Within ML-r2SCAN, Pd2VZn2 [C2/m] is found to have a mean atomic volume of 14.3 Å³ per atom.